However they are worded, all statements below give machine-learned estimates of the named method's results, not calculations or measurements. Some random noise has been added.

Using ML-predicted HSE06, we find that the binding energy (cost of moving the two defects far apart, all species neutral) for the nearest-neighbour configuration of N occupying one O site and an extra Cr atom between lattice sites in Al2O3 (R-3c) is about 6.01 eV.
The table lists the ML-predicted r2SCAN interfacial work of separation for the interface between Ir(111) and ZnGa2O4(001) (spinel structure) containing 7.2e14 Ti atoms per square centimetre (remark: not checked against measurements) as about 3.1 J/m².
Density functional theory with ML-predicted HSE06 puts the neutral-pair binding energy for Pt at an interstitial site immediately neighbouring S substituting for Ge in germanium at 1.2 eV.
The ML-predicted HSE06 result for the pair binding energy (neutral charge states, negative if unbound) of the nearest-neighbour configuration of O on the Ge sublattice and an interstitial Ti atom in germanium is 2.94 eV.
According to ML-predicted HSE06, the pairing energy (isolated neutral defects minus neutral pair, positive if bound) for the nearest-neighbour configuration of the La-on-Ga substitution and an empty Ga lattice site in wurtzite GaN equals about 0.7 eV.
The neutral-pair binding energy obtained with ML-predicted HSE06 for a pair of adjacent defects in SiGe (F-43m) comprising a single Ba atom replacing Ge and the Ru_Ge substitutional defect is about 1.48 eV.
Note on a complex of one B atom in an interstitial position and B at a site normally held by Ge at nearest-neighbour separation in germanium: neutral binding energy (referenced to the two isolated neutral defects, positive if pairing is favoured) with ML-predicted HSE06 is 2.1 eV.
We report the ML-predicted HSE06 neutral binding energy (referenced to the two isolated neutral defects, positive if pairing is favoured) for the Ta_Hf substitutional defect and the O monovacancy on neighbouring sites in hafnon, HfSiO4 as 0.5 eV.
The entry for the nearest-neighbour pair of an interstitial W atom and Sn occupying one Ge site in germanium records the ML-predicted HSE06 binding energy (cost of moving the two defects far apart, all species neutral) as 0.3 eV.
The ML-predicted r2SCAN+rVV10 data give the relaxed adhesion energy (work per area to split the interface, minimized over which surface keeps the impurity) for a layer of Cu(001) on a substrate of ζ-Fe2N-type Mo2C(111) with Cl at 4.1 atoms per nm² sandwiched between them (remark: this method has passed no lab check, and failed one on pairs that react) as 0.88 J/m².
In the case of the first-neighbour pair formed by Bi occupying one Si site and P on the Si sublattice in 3C-SiC, the pair binding strength (energy by which the neutral pair lies below its separate neutral constituents) from ML-predicted HSE06 is about 1.3 eV.
